Approximate values: calculated results with some random noise added.

Within the approximate DFT-r2SCAN approximation, the lowest energy found relative to the nearest pair (charge +2, 4.57 Å apart) for the Cl_O–Ga_Zn complex in wurtzite ZnO (P63mc) takes the value -0.48 eV.
The short answer is that the approximate DFT-HSE06 segregation energy (from the interior of Si0.5Ge0.5) for F_i at the Si0.5Ge0.5/Si(111) heterointerface (2D concentration of 1.95×10¹⁴ atoms per cm²) (remark: the alloy is an ordered stand-in) is about 0.0 eV.
Note on the O-doped Cu Σ9(114) grain boundary (interstitial site 1 + open substitutional site): segregation energy per defect with approximate r2SCAN (Ansatz, relaxing) is about -0.7 eV.
Evaluating the binding energy (positive if they attract) (Fermi level at the valence band's top) for the C_As–C_As complex in CuAu-I ordered In0.5Ga0.5As (long-range-ordered alloy) with approximate DFT-HSE06 gives about 1.35 eV.
When GaGeTe on SnS is treated with approximate r2SCAN+rVV10 with HSE06 band edges, the electron barrier from the lower sheet into the upper is about -0.8 eV.
In the approximate DFT-r2SCAN description of O substituting for As at the In0.25Ga0.75As/GaAs(001) heterointerface (2D concentration of 0.78×10¹⁴ atoms per cm²), the segregation energy (from the interior of GaAs) is about -0.41 eV.
Note that the approximate r2SCAN (Ansatz, on a learned potential's structure, coarse mesh) segregation energy per defect for the tungsten Σ5(100) twist boundary with interstitial nitrogen at site 2 is -3.15 eV.
